# Output of a DFT surrogate (not first-principles results)

compound  space group  case  theory  remark  result
amorphous TiO₂-ZrO₂-ZnO (molar ratio 50:45:5)  -  -  ML-r2SCAN+rVV10  a learned potential made the glass  formation energy -3.42 eV/atom
K4HgSbAs  R3m  (10-11) surface  ML-r2SCAN  -  surface energy 0.19 J/m2
copper palladium oxide Cu₂Pd₃O₈  P-1  -  ML-r2SCAN  -  estimated band gap 0.39 eV
HoN (100) (Fm-3m) deposited on ZrS₃ (001) (P2₁/m)  -  -  ML-r2SCAN+rVV10 with HSE06 band edges  4f levels left out  valence offset (film less substrate) 1.47 eV
CaP (10-10) (P-62m) deposited on RbLaO₂ (0001) (R-3m), lattice match 3  -  -  ML-r2SCAN+rVV10 with HSE06 band edges  -  valence offset (film less substrate) 0.15 eV
intermetallic MgCu₃  P4₂/mnm  -  ML-r2SCAN  -  mean linear thermal expansion at 300 K 17.2 ppm/K
amorphous Sb43Ge3Se54  -  -  ML-r2SCAN+rVV10  a learned potential made the glass  Young's modulus 20.0 GPa
amorphous Se₃₇Sb₂₈Ga₁₉Te₁₆  -  -  ML-r2SCAN+rVV10  a learned potential made the glass  Young's modulus 25.9 GPa
Ta₁₁Si₂Hg₂C₉  C2/m  -  ML-r2SCAN  -  plasma frequency 3.40 eV
MgAl2Cd3Ag2Te8  I-4  -  ML-PBEsol  -  bulk modulus 43.3 GPa
NiBrClO₆  Cmcm  -  ML-r2SCAN+U  -  estimated band gap 3.50 eV
amorphous Al52B28Si20 oxide  -  -  ML-r2SCAN+rVV10  a learned potential made the glass  density 2.56 g/cm³
Al₀.₄₃₇₅Ga₀.₅₆₂₅Sb/InAs₀.₂₅P₀.₇₅ grown on InP(110)  -  -  ML-HSE06 with spin–orbit coupling  this method failed a lab check  electron barrier from the first layer into the second -0.53 eV
Cu₁₀Lu₆Te₆S₆O₄₅  Pm  -  ML-r2SCAN+U  -  mean electron mass 7.1 m_e
Ra₂MnB₂O₆  C2/m  -  ML-HSE06  -  estimated band gap 4.58 eV
lanthanum ruthenium arsenide La₂Ru₁₂As₅  P2₁/m  -  ML-r2SCAN  -  energy of formation -0.39 eV/atom